Estimated by a model fitted to DFT

A defect pair of a N interstitial and a Na atom occupying a Hf lattice site in baddeleyite-type HfO$_{2}$ was studied in surrogate HSE06, where its binding energy E$_{b}$ (neutral pair from neutral constituents, positive if bound) equals 4.86 eV.